Surrogate-model predictions for possibly hypothetical materials (not calculations):

We ran an ML model of the study of adsorption in HSE06 (starting from r2SCAN's structures) on the (111) CsScTeSe surface (C2/c) and found that its adsorption energy of O by HSE06 is 0.58 eV.

When GaSiAsSe (R3m) is calculated with ML-hybrid DFT (HSE06), the estimated band gap is 1.44 eV.

When the amorphous SiO2/HfO2 interface modified by an oxide layer of 50 at.% Ag and 50 at.% Th on a cation basis is calculated with ML-DFT (r2SCAN) (remark: a learned potential made the glass; this method failed a lab check; the HfO2 is largely crystalline), the threshold shift is -0.761 V.

When glassy Ge43As14Te43 (at.%) is calculated with ML-DFT (r2SCAN) (remark: a learned potential made the glass), the static dielectric constant is 27.1.

We ran ML-DFT (r2SCAN) on the Sc-Mg-In compound ScMg5In2 (Amm2) and found that its estimated band gap is 0.00 eV.

When a vacant Sb site (VSb) in Ca4SbAsO (I4mm) is calculated with ML-DD-RSH-CAM (remark: further charges may be stable), the transition level above valence band (+1/0) is 1.96 eV.

We ran ML-r2SCAN+rVV10 with HSE06 band edges on a hexagonal BN(0001)/RbDyO2(10-14) heterostructure (remark: 4f levels left out) and found that its valence offset (film less substrate) is -1.80 eV.

When glassy Sb63Se37 (at.%) is calculated with ML-r2SCAN with HSE06's shift (remark: a learned potential made the glass; this method failed a lab check), the estimated Tauc gap is 0.46 eV.

We ran ML-r2SCAN+rVV10 on C8H5BF3IO4 (P-1) and found that its mean electron effective mass is 6.1 electron masses.

We ran ML-r2SCAN+rVV10 on the monolayer WSi2N4/Cu(100) interface and found that its unrelaxed work of separation is 0.48 J/m².

When glassy (SiO2)0.587(Al2O3)0.198(ZrO2)0.216 is calculated with ML-r2SCAN+rVV10 (remark: a learned potential made the glass), the formation energy is -3.14 eV/atom.

When the Y5Si3(10-10)/Mg(10-10) interface is calculated with ML-r2SCAN+rVV10 (remark: this method failed a lab check), the work of separation is 1.82 J/m².

We ran ML-r2SCAN+rVV10 with HSE06 band edges on the TiIr3(100)/BaZnF4(110) interface (remark: this method failed a lab check) and found that its electron barrier is 2.38 eV.

We ran ML-DFT (r2SCAN) on the (110) surface of Sr3ScPTe3 (P4/mmm) and found that its surface energy is 0.34 J/m².

We ran ML-r2SCAN with HSE06's shift on glassy (Nb2O5)0.73(Ta2O5)0.27 (remark: a learned potential made the glass; this method failed a lab check) and found that its estimated Tauc gap is 4.20 eV.

We ran ML-r2SCAN+rVV10 with HSE06 band edges on Ni(001) deposited on LaOBr(001) (matlockite type) and found that its electron barrier is 1.42 eV.

We ran ML-DFT (r2SCAN) on the amorphous SiO2/HfO2 interface modified by an oxide layer of 50 at.% Nd and 50 at.% Sn on a cation basis (remark: a learned potential made the glass; this method failed a lab check; the HfO2 is largely crystalline) and found that its threshold shift is -0.314 V.

When KZnGaTe3 (potassium zinc gallium telluride) (I-42d) is calculated with ML-hybrid DFT (HSE06), the estimated band gap is 1.82 eV.

When the ZnO(000-1)–Nb6C5 interface is calculated with ML-DFT (r2SCAN), the interface energy is -1.47 J/m².

When Si0.0625Ge0.9375/CdS0.25Se0.6875Te0.0625 on Si0.25Ge0.75(001) is calculated with ML-HSE06 + SOC (remark: this method failed a lab check), the hole barrier from the first layer into the second is 1.09 eV.

We ran an ML model of the study of a defect (r2SCAN+rVV10, against HSE06's band edges) on H at an interstitial site (H_i) in K5Nb4Tl5S8Cl18 (Pca21) (remark: further charges may be stable) and found that its defect's formation energy in mid-gap, under the growth that favours it is 1.26 eV.

We ran ML-DFT (r2SCAN) on the Ca-Ag-Zr compound CaAgZr2 (Pnma) and found that its plasma frequency is 1.97 eV.

When the Pt-In compound Pt13In3 (Amm2) is calculated with ML-r2SCAN+D4, the formation energy is -0.27 eV per atom.

We ran ML-r2SCAN+rVV10 and HSE06 on ordered Cs0.5K1.5BeS2 (P3) and found that its electronic permittivity is 3.36.